* P63/mmc PtSb(10-10) on Cmc21 Gd3GaO6(110): ML-r2SCAN+rVV10 (remark: this method failed a lab check) W_sep 0.67 J m-2
* hexagonal NbN(10-10)/orthorhombic Na2PtO2(001) stack, coincidence cell 2: ML-r2SCAN+rVV10 (remark: this method failed a lab check) W_sep 0.89 J m-2